Properties predicted by machine learning for known or invented materials

Task: estimate the ML-HSE result for In2Te2Se [No. 70].
Answer: predicted energy gap 1.49 eV

Task: estimate the ML-r²SCAN result for platinum containing dissolved arsenic at 600 kelvin.
Answer: Gibbs energy of GB segregation -0.71 eV

Q: What does ML-r2SCAN+rVV10 with HSE06 band edges give for Cu(001) on NaF(110) (rock salt structure)?
A: The n-type SBH is 3.41 eV.

Q: What does ML-r²SCAN give for TiSnF6 [No. 52]?
A: The high-frequency relative permittivity is 3.02.

Q: What does ML-r²SCAN give for Ca3Cu3Cr8 [Immm]?
A: The incompressibility is 64 GPa.

Q: What does ML-r2SCAN+rVV10 give for YbZr2 [No. 191]?
A: The predicted energy gap is 0.00 eV.

Task: estimate the ML model of a learned potential result for a-Si0.63La0.24Al0.13O1.581N0.156.
Answer: mass density 3.49 g/cm^3

Task: estimate the ML-r2SCAN with HSE06 band edges result for Zr5Si3/AlN (000-1) (remark: this method failed a lab check).
Answer: n-type SBH 2.44 eV